Formula, Space group, Method, Reflectance (633 nm) [%]
MnNb4AlInIr5, P4/mmm, ML-DFT (r2SCAN), 52.6
Mg3Rh8Si5, Pm-3m, ML-DFT (r2SCAN), 48.0
CaWN2, P2_1/m, ML-DFT (r2SCAN), 37.8
Y4Ni3Ga, P31m, ML-DFT (r2SCAN), 56.8
ZrNb3In3Se, I4/mmm, ML-DFT (r2SCAN), 52.5
SmZnGa, P6_3/mmc, ML-DFT (r2SCAN), 48.8
BaCu2ZnSn, P4/nmm, ML-DFT (r2SCAN), 62.4
YPt3Ge, P4mm, ML-DFT (r2SCAN), 60.2
ScPd3Pt2, P2_1/m, ML-DFT (r2SCAN), 59.3
Mn3Rh5, Cmmm, ML-DFT (r2SCAN), 67.3
Mg5InSn2, Immm, ML-DFT (r2SCAN), 74.4
Y3Pd2Ga2, Cmmm, ML-DFT (r2SCAN), 55.4
TiWAl2, Fm-3m, ML-DFT (r2SCAN), 57.9
Mo2Ir5Pd, Amm2, ML-DFT (r2SCAN), 62.2
Sr2Mg17, R-3m, ML-DFT (r2SCAN), 81.5
Ti3Co12Sb, P4/mmm, ML-DFT (r2SCAN), 61.9
Ta3Cr3C, Fd-3m, ML-DFT (r2SCAN), 60.2
AgIr2, I4/mcm, ML-DFT (r2SCAN), 69.7
Ti4RhAl, P4/mmm, ML-DFT (r2SCAN), 60.1
CaSn2, I4/mcm, ML-DFT (r2SCAN), 69.9
Y2MgTe, P4/mmm, ML-DFT (r2SCAN), 46.5
Sr2AgGa3Al4, P-4m2, ML-DFT (r2SCAN), 54.7
EuPtBi3, I4mm, ML-DFT (r2SCAN), 57.6
Y3Mg2Pd3In, Amm2, ML-DFT (r2SCAN), 57.2